Estimates, from a fitted model

For each compound: ML-estimated room-temperature resistivity [μΩ cm]; ML-estimated thermal conductivity [W/(m K)]
Ca2Ag6P4.8Ge0.2 (I4/mmm) 30, 9.4
Ni2SiZr 120, 10.0
Cs2Tb7 (Pbam) 150, 2.34
Ni0.97Au0.03 5.9, 131
GdSi4Au2 80, 11.6
AuPrTl4 (Pmma) 50, 15.3
GeTi3 (Pm-3n) 100, 12.7
ErSiNiPt8 41, 19.2
Ni3O2Sn2 37, 21.6
CuGeSe 61, 10.5
LiScSi 90, 4.74
TbPd2Ge2 38, 22.0
B2Ni2SiTm 51, 19.6
NaAl0.96Ga0.04Si 1800, 3.91
CoTe1.6284O0.1416 120, 5.9
Cu0.05PdTe1.99V0.01 (P-3m1) 51, 16.6